# Properties predicted by machine learning (not first-principles results)

Calculations on As_{Te} in rhombohedral indium(II) telluride (InTe) (R3m, No. 160) with ML-DD-RSH-CAM (remark: further charges may be stable) yield an acceptor level (0/1-) above Ev of 0.0 eV.
Calculations on the (201) surface of monoclinic Na₃NpPu₂Te₆ (C2/m, No. 12) (from the bulk band edges) with ML-DFT-r2SCAN yield an ionization potential (IP) of 4.3 eV.
With ML-r2SCAN+rVV10 with HSE06 band edges, we obtain for an α-B₆O(0001)/thortveitite-type Lu₂Si₂O₇(110) junction a valence band offset of B₆O with respect to Lu₂Si₂O₇ of 2.1 eV.
With ML-r2SCAN+rVV10 with HSE06 band edges, we obtain for Pmn21 Ag3PSe4(010) on I4/mcm BaTe2(101) a valence band offset of Ag₃PSe₄ with respect to BaTe₂ of -0.7 eV.
Calculations on the (021) surface of BaGe (Cmcm) with ML-RPBE yield a RPBE Ead(OOH) of 1.6 eV.
With ML-r2SCAN+U+rVV10, we obtain for Ba2Co8ClO3F16 (C2) an effective mass of electrons of 30 m_0.
With ML-r2SCAN with HSE06 band edges, we obtain for Al on Si's site in SrSiO3 (P-1) (remark: further charges may be stable) an acceptor level (0/1-) above Ev of 1.3 eV.
With ML-DFT-r2SCAN, we obtain for a stack with a mixed oxide of rubidium (75%) and gadolinium (25%) between amorphous SiO₂ and amorphous HfO₂ (remark: a learned potential made the glass; this method failed a lab check; the HfO2 is largely crystalline) a Vth shift of -1.72 V.
With ML-r2SCAN with HSE06's shift, we obtain for a-Si₀.₅₇Al₀.₂₁Zr₀.₁₄Mg₀.₀₈Ox (remark: a learned potential made the glass; this method failed a lab check) a predicted Tauc gap of 5.8 eV.
With ML-r2SCAN with HSE06's shift, we obtain for a-Hf₀.₅₆Al₀.₃₂Si₀.₁₂Ox (remark: a learned potential made the glass; this method failed a lab check) a predicted Tauc gap of 5.7 eV.
Calculations on a-SiAlScOx (Si:Al:Sc = 82:12:6) with an ML model of a learned potential yield a mass density ρm of 2.3 g/cm³.
With ML-r2SCAN+rVV10 with HSE06 band edges, we obtain for a cuprite Cu₂O(110)/cubic GaAs(110) junction a valence band offset of Cu₂O with respect to GaAs of -0.4 eV.
With an ML model of a dielectric-dependent hybrid + SOC, we obtain for a Ba₀.₅Sr₀.₅TiO₃/LaGa₀.₅Sc₀.₅O₃ heterostructure grown on SrHf₀.₂₅Ti₀.₇₅O₃(001) (remark: this method failed a lab check) a conduction band offset of LaGa₀.₅Sc₀.₅O₃ with respect to Ba₀.₅Sr₀.₅TiO₃ of 3.0 eV.
Calculations on triclinic V₂Si₃AsO₁₂ (P1, No. 1) (absolute temperature 300 K) with ML-r2SCAN+U yield a lattice thermal conductivity κl in the absence of isotopic disorder of 3 W m-1 K-1.
With ML-DFT-HSE06, we obtain for the (010) surface of monoclinic Mg₃CuPdO₆ (C2/c, No. 15) (from the bulk band edges) an ionization potential (IP) of 6.2 eV.
Calculations on Cu–Zr–Ni–P metallic glass (41 at.% Cu, 21 at.% Zr, 18 at.% Ni and 20 at.% P) with ML-DFT-r2SCAN (remark: a learned potential made the glass; the modulus is about 15% above a fully relaxed glass's) yield a modulus of elasticity of 117 GPa.
Calculations on a K₀.₅Na₀.₅TaO₃/PbZr₀.₂₅Ti₀.₇₅O₃ heterostructure grown on SrTiO₃(001) with an ML model of a dielectric-dependent hybrid + SOC (remark: this method failed a lab check) yield a conduction band offset of PbZr₀.₂₅Ti₀.₇₅O₃ with respect to K₀.₅Na₀.₅TaO₃ of -0.3 eV.
With ML-DFT-r2SCAN, we obtain for tetragonal TbGa₆ (P4/nbm, No. 125) an ωp of 4.4 eV.
Calculations on a film of cubic HfN(100) on orthorhombic MgB₄(100) with ML-r2SCAN+rVV10 with HSE06 band edges (remark: this method failed a lab check) yield an n-SBH of 0.9 eV.
With ML-r2SCAN+rVV10, we obtain for amorphous Si56La20Zr15Ti9 oxide (remark: a learned potential made the glass) a formation energy per atom of -3.3 eV per atom.
With an ML model of a learned potential, we obtain for amorphous As oxynitride with 27% N a mass density ρm of 4.0 g/cm³.
Calculations on MoSe₂ monolayer contacted by Pt(110) with ML-r2SCAN+rVV10 with HSE06 band edges (remark: this method failed a lab check) yield an n-SBH of 0.9 eV.
With ML-DFT-r2SCAN, we obtain for the (11-21) surface of hexagonal Te₆Au₂P (P-62m, No. 189) a workfunction of 4.8 eV.
Calculations on P on Se's site in BiRuSe (P21/c) with ML-r2SCAN with HSE06 band edges (remark: further charges may be stable) yield an acceptor level (0/1-) above Ev of 0.1 eV.